Values estimated by a neural network for known or invented materials

When Th2OsGa (Fm-3m, No. 225) is calculated with ML-r2SCAN meta-GGA, the bare plasma frequency ωpl is 4.61 eV.
We ran ML-r2SCAN+rVV10 on CuGaGeP3 (P222_1, No. 17) and found that its bare plasma frequency ωpl is 3.21 eV.
We ran ML-r2SCAN+U on Sr2Nd2Co4O11 (P2/m) and found that its bare plasma frequency ωpl is 2.09 eV.
We ran ML-r2SCAN meta-GGA on ZrMo3N (P4/mmm, No. 123) and found that its bare plasma frequency ωpl is 4.94 eV.
When Ca2Pt3AuBi4 (P4/mmm, No. 123) is calculated with ML-r2SCAN meta-GGA, the bare plasma frequency ωpl is 3.89 eV.
When AlInAg2RhAu (Cmm2, No. 35) is calculated with ML-r2SCAN+rVV10, the bare plasma frequency ωpl is 5.50 eV.
We ran ML-r2SCAN meta-GGA on Sr8Ca8MgSn4Pt (Pmmm) and found that its bare plasma frequency ωpl is 1.49 eV.
When Hf3MgIn2Ge5 (Fddd, No. 70) is calculated with ML-r2SCAN meta-GGA, the bare plasma frequency ωpl is 3.84 eV.
When Y3Rh6Al2 (Im-3m, No. 229) is calculated with ML-r2SCAN meta-GGA, the bare plasma frequency ωpl is 2.87 eV.
When CrFe16Co3Pd3Au (P4/nmm, No. 129) is calculated with ML-r2SCAN meta-GGA, the bare plasma frequency ωpl is 4.59 eV.
When Sr4BiAs2Te (P2/m, No. 10) is calculated with ML-r2SCAN+rVV10, the bare plasma frequency ωpl is 2.13 eV.
When InPdAuP (P-31m, No. 162) is calculated with ML-r2SCAN meta-GGA, the bare plasma frequency ωpl is 5.23 eV.